# A fitted model's guesses for real and hypothetical materials (not calculations)

Compound; Space group; Case; Theory; Formation energy E_f [eV]
CdPbF6; R-3; V_Cd^{0}, in the cadmium-rich limit; ML-DFT-r2SCAN; 10.4
NdZn2Ti; Pmma; V_Zn^{0}, in the zinc-rich limit; ML-DFT-r2SCAN; 1.5
Ta3AlO; Cmcm; neutral Ta vacancy, Ta-rich; ML-DFT-r2SCAN; 1.6
Ca5Si2P; I4/mcm; V_Si^{0}, in the silicon-rich limit; ML-DFT-r2SCAN; 2.4